ML-r2SCAN with HSE06 band edges predicts that a P-for-S substitution in K₂ZnSbS₄H (P-1, triclinic) (remark: further charges may be stable) has a (0/-) defect level above the top of the valence band of 1.62 eV.
ML-r2SCAN gives V3Rh on InGaP2(001) an interfacial energy of 0.24 J/m2.
ML-r2SCAN+rVV10 predicts that F-43m BeTe(110) on P-43m Cu3NbSe4(100) (remark: this method failed a lab check) has a W_sep of 0.47 J/m2.
ML-r2SCAN predicts that the (010) surface of PrOs4Sn2 (Cmmm) has a work function φ of 2.58 eV.
ML-r2SCAN gives lanthanum(III) phosphate (I4₁/amd, tetragonal) a formation energy of -3.28 eV/atom.
ML-r2SCAN gives a (01-11)-oriented MgCa₅O₆ surface (P-3m1, trigonal) a VBM depth below vacuum of 4.22 eV.
ML-r2SCAN gives a (101)-oriented silicon(IV) oxide surface (I4₁/amd, tetragonal) a VBM depth below vacuum of 8.77 eV.
ML-r2SCAN predicts that Ni3Ta7O19 (P63/m) (at 300 K) has a lattice thermal conductivity without isotope scattering of 2.43 W m⁻¹ K⁻¹.